# A fitted model's guesses for real and hypothetical materials (not simulated directly)

a-SiO$_{2}$/a-HfO$_{2}$ heterostructure with a ternary oxide interlayer of 75 cation% Ho and 25 cation% C / ML-r2SCAN (remark: a learned potential made the glass; this method failed a lab check; the HfO2 is largely crystalline) / change in threshold voltage -0.350 V
amorphous SiO2/HfO2 with an oxide layer of 75% Zr and 25% Mo / ML-r2SCAN (remark: a learned potential made the glass; this method failed a lab check; the HfO2 is largely crystalline) / change in threshold voltage -0.143 V
a-SiO$_{2}$/a-HfO$_{2}$ heterostructure with a ternary oxide interlayer of 50 cation% Bi and 50 cation% Rb / ML-r2SCAN (remark: a learned potential made the glass; this method failed a lab check; the HfO2 is largely crystalline) / change in threshold voltage -1.466 V
a-SiO$_{2}$/a-HfO$_{2}$ heterostructure with a ternary oxide interlayer of 75 cation% B and 25 cation% Y / ML-r2SCAN (remark: a learned potential made the glass; this method failed a lab check; the HfO2 is largely crystalline) / change in threshold voltage -0.229 V
a-SiO$_{2}$/a-HfO$_{2}$ heterostructure with a ternary oxide interlayer of 75 cation% La and 25 cation% Sc / ML-r2SCAN (remark: a learned potential made the glass; this method failed a lab check; the HfO2 is largely crystalline) / change in threshold voltage -0.540 V
amorphous SiO2/HfO2 with an oxide layer of 75% Nb and 25% Th / ML-r2SCAN (remark: a learned potential made the glass; this method failed a lab check; the HfO2 is largely crystalline) / change in threshold voltage -0.201 V
a-SiO$_{2}$/a-HfO$_{2}$ interface with PmO_x interlayer / ML-r2SCAN (remark: a learned potential made the glass; this method failed a lab check; the HfO2 is largely crystalline) / change in threshold voltage -0.546 V
amorphous SiO2/HfO2 with an oxide layer of 75% V and 25% Ho / ML-r2SCAN (remark: a learned potential made the glass; this method failed a lab check; the HfO2 is largely crystalline) / change in threshold voltage -0.195 V
a-SiO$_{2}$/VO_x/a-HfO$_{2}$ (3.6×10¹⁴ V atoms/cm² in the interlayer) / ML-r2SCAN (remark: a learned potential made the glass; this method failed a lab check; the HfO2 is largely crystalline) / change in threshold voltage -0.233 V
amorphous SiO2/HfO2 with an oxide layer of 75% Lu and 25% B / ML-r2SCAN (remark: a learned potential made the glass; this method failed a lab check; the HfO2 is largely crystalline) / change in threshold voltage -0.204 V
a-SiO$_{2}$/a-HfO$_{2}$ heterostructure with a ternary oxide interlayer of 50 cation% Ra and 50 cation% Mg / ML-r2SCAN (remark: a learned potential made the glass; this method failed a lab check; the HfO2 is largely crystalline) / change in threshold voltage -0.813 V
a-SiO$_{2}$/BeO_x/a-HfO$_{2}$ (10.9×10¹⁴ Be atoms/cm² in the interlayer) / ML-r2SCAN (remark: a learned potential made the glass; this method failed a lab check; the HfO2 is largely crystalline) / change in threshold voltage 0.054 V
amorphous SiO2/HfO2 with an oxide layer of 75% Sc and 25% Gd / ML-r2SCAN (remark: a learned potential made the glass; this method failed a lab check; the HfO2 is largely crystalline) / change in threshold voltage -0.209 V
a-SiO$_{2}$/a-HfO$_{2}$ heterostructure with a ternary oxide interlayer of 50 cation% Ba and 50 cation% Lu / ML-r2SCAN (remark: a learned potential made the glass; this method failed a lab check; the HfO2 is largely crystalline) / change in threshold voltage -0.869 V
a-SiO$_{2}$/a-HfO$_{2}$ heterostructure with a ternary oxide interlayer of 50 cation% Cs and 50 cation% Tm / ML-r2SCAN (remark: a learned potential made the glass; this method failed a lab check; the HfO2 is largely crystalline) / change in threshold voltage -1.106 V
a-SiO$_{2}$/a-HfO$_{2}$ heterostructure with a ternary oxide interlayer of 50 cation% Ce and 50 cation% In / ML-r2SCAN (remark: a learned potential made the glass; this method failed a lab check; the HfO2 is largely crystalline) / change in threshold voltage -0.341 V
a-SiO$_{2}$/RbO_x/a-HfO$_{2}$ (10.9×10¹⁴ Rb atoms/cm² in the interlayer) / ML-r2SCAN (remark: a learned potential made the glass; this method failed a lab check; the HfO2 is largely crystalline) / change in threshold voltage -2.192 V
amorphous SiO2/HfO2 with an oxide layer of 75% B and 25% In / ML-r2SCAN (remark: a learned potential made the glass; this method failed a lab check; the HfO2 is largely crystalline) / change in threshold voltage -0.127 V
a-SiO$_{2}$/a-HfO$_{2}$ heterostructure with a ternary oxide interlayer of 50 cation% Nd and 50 cation% La / ML-r2SCAN (remark: a learned potential made the glass; this method failed a lab check; the HfO2 is largely crystalline) / change in threshold voltage -0.621 V
amorphous SiO2/HfO2 with an oxide layer of 50% Dy and 50% Rb / ML-r2SCAN (remark: a learned potential made the glass; this method failed a lab check; the HfO2 is largely crystalline) / change in threshold voltage -1.199 V
a-SiO$_{2}$/a-HfO$_{2}$ heterostructure with a ternary oxide interlayer of 75 cation% Sm and 25 cation% Gd / ML-r2SCAN (remark: a learned potential made the glass; this method failed a lab check; the HfO2 is largely crystalline) / change in threshold voltage -0.490 V
amorphous SiO2/HfO2 with an oxide layer of 50% B and 50% Lu / ML-r2SCAN (remark: a learned potential made the glass; this method failed a lab check; the HfO2 is largely crystalline) / change in threshold voltage -0.186 V
a-SiO$_{2}$/a-HfO$_{2}$ heterostructure with a ternary oxide interlayer of 50 cation% Bi and 50 cation% Tc / ML-r2SCAN (remark: a learned potential made the glass; this method failed a lab check; the HfO2 is largely crystalline) / change in threshold voltage -0.451 V
a-SiO$_{2}$/a-HfO$_{2}$ interface with Po–Yb oxide interlayer (cation ratio 50:50, total cation dose 10.9×10¹⁴ cm⁻²) / ML-r2SCAN (remark: a learned potential made the glass; this method failed a lab check; the HfO2 is largely crystalline) / change in threshold voltage -0.693 V